According to ML-HSE06 + SOC, the Al0.5625Ga0.4375As0.9375Sb0.0625/In0.875Al0.125P interface, coherently strained to (001)-oriented GaAs (remark: this method failed a lab check) has a CBO (In0.875Al0.125P relative to Al0.5625Ga0.4375As0.9375Sb0.0625) of -0.34 eV.
According to ML-r²SCAN+rVV10, non-crystalline 67.5BaO-32.5Bi2O3 (mol%) (remark: a learned potential made the glass) has a Young's modulus of 33.2 GPa.
According to ML-r²SCAN, PtTe2 on SiGe(110) has a γ_int of 0.52 J m-2.
At the ML-HSE06 + SOC level, the GaAs0.8125P0.1875/GaAs0.3125P0.6875 interface, coherently strained to (110)-oriented Al0.375Ga0.625P (remark: this method failed a lab check) shows a VBO (GaAs0.8125P0.1875 relative to GaAs0.3125P0.6875) of 0.39 eV.
At the ML-r²SCAN with HSE06 band edges level, a NiSb/AlGaN2(10-10) Schottky contact (remark: this method failed a lab check) shows an electron barrier height of 2.01 eV.
According to ML-r²SCAN, the lanthanum carbide LaC in Fm-3m, #225 has a plasma frequency of 5.49 eV.
At the ML-r²SCAN level, SrSiAs2 in I-42d, #122 shows a m_h of 0.321 m_e.
According to ML-r²SCAN+rVV10, non-crystalline 33.3Y2O3-25.4In2O3-30.2ZrO2-11.1BaO (mol%) (remark: a learned potential made the glass) has a ΔE_form of -3.13 eV atom⁻¹.